Surrogate-model predictions

α-quartz SiO2, Ag on Si's site next to interstitial H / ML-estimated HSE06 / binding energy (positive if they attract) (Fermi level at the conduction band's bottom) -1.21 eV
h-BN (space group P63/mmc), Se replacing a N atom paired with a Fe interstitial / ML-predicted HSE06 (remark: shallow levels aren't counted) / transition level above valence band (+3/+2) 0.08 eV
YF3 (space group Pnma), interstitial Ni diffusion, orthorhombic, charge +1 / ML-estimated r2SCAN / energy barrier for diffusion (excluding formation) 1.24 eV
Cu2O, interstitial Ru atom with charge +3, cuprite / estimated HSE06 / rate-limiting migration barrier 1.31 eV
ZB GaAs, O occupying one As site as a nearest neighbour of Ti occupying one Ga site / ML-HSE06 / fixed-charge binding energy (q = +1) 0.53 eV
zinc-blende SiGe (space group F-43m), complex of P replacing a Si atom and Si in place of one Ge atom, an ordered alloy / ML-estimated HSE06 (remark: shallow levels aren't counted) / +1/0 thermodynamic level below the CBM 0.18 eV
SnO (space group P4/nmm), Sb migration by the interstitial mechanism, tetragonal, charge +1 / ML-r2SCAN / energy barrier for diffusion (excluding formation) 0.75 eV
rutile GeO2, Sr replacing a Ge atom beside Cl substituting for O / surrogate HSE06 (remark: shallow levels aren't counted) / ε(+2/+1) above the valence band maximum 0.13 eV
theta-Al2O3 (space group C2/m), complex of interstitial N and In occupying one Al site at nearest-neighbour separation / ML-estimated HSE06 / equilibrium binding energy at the conduction band's bottom 0.08 eV
β-Si3N4 (space group P63/m), Mn substituting for Si adjacent to a vacant N site / ML-predicted HSE06 (remark: shallow levels aren't counted) / transition level above valence band (-1/-2) 3.68 eV
AlN (space group P63mc), Mo migration by the interstitial mechanism, wurtzite, charge 0 / surrogate r2SCAN / long-range migration barrier 2.24 eV
ZrO2, Se_O + V_O complex [0], tetragonal / ML-predicted HSE06 / hopping barrier for long-range diffusion 3.75 eV
hafnon, HfSiO4, complex of germanium in place of one silicon atom and a N_O substitution / ML-estimated HSE06 (remark: shallow levels aren't counted) / +5/+4 level, VBM-referenced 0.92 eV
orthorhombic Si2N2O, C_N substitution paired with a Mn atom occupying a Si site / surrogate HSE06 (remark: shallow levels aren't counted) / transition level above valence band (-2/-3) 4.98 eV
bulk 2H-MoS2, V_Mo-Fe_i pair / estimated HSE06 / binding energy in the neutral charge state 3.51 eV
In0.5Ga0.5As, with In and Ga in alternate (001) planes (the real alloy is mostly random), Te in place of one As atom paired with interstitial K / estimated HSE06 / neutral binding energy -0.31 eV
4H-SiC, nearest-neighbour pair of an interstitial Mn atom and one Be atom in place of a host Si atom / estimated HSE06 / fixed-charge binding energy for Be_Si(0) + Mn_i(+2) → Be_Si–Mn_i(+2) 3.13 eV
zinc-blende ZnSe (space group F-43m), B on Zn's site next to interstitial O / surrogate HSE06 / pair binding energy at total charge +1 0.49 eV
rock-salt MgO, complex of a C atom occupying an O site and an extra, interstitial Mg atom / ML-estimated HSE06 / binding energy for all-neutral constituents 7.11 eV
cubic diamond (C), C vacancy in the first coordination shell of Pd substituting for C / estimated HSE06 (remark: shallow levels aren't counted) / transition level above valence band (+1/0) 1.05 eV
wurtzite ZnO (space group P63mc), one Cu atom in an interstitial position as a nearest neighbour of the P_O substitutional defect / estimated HSE06 / charge-conserving binding energy for P_O(0) + Cu_i(+1) → P_O–Cu_i(+1) 0.93 eV
diamond cubic Si, interstitial Mn beside Zn substituting for Si / ML-HSE06 / binding energy (positive if they attract) (Fermi level at the valence band's top) 1.71 eV
wurtzite BeO, interstitial H immediately neighbouring Cl at a site normally held by O / estimated HSE06 (remark: shallow levels aren't counted) / transition level for 0/-2 relative to the VBM 9.1 eV
zinc-blende AlAs, O_As substitutional defect next to W occupying one Al site / estimated HSE06 (remark: shallow levels aren't counted) / thermodynamic +2/+1 level above the valence band 0.93 eV